Sr6P3O2 (space group I4/mmm) / ML-r2SCAN+rVV10 / bulk modulus 51 GPa
Cu2TeSe2 (space group C2, #5), (20-1) slab / ML-r²SCAN / workfunction 5.1 eV